Surrogate-model predictions

When the Zr5Ge3(0001)/In(001) interface is calculated with estimated r2SCAN+rVV10, the work of separation is 2.36 J/m².

When the SrAg5(11-21)/LaPt2(111) interface is calculated with estimated r2SCAN+rVV10, the work of separation is 2.01 J/m².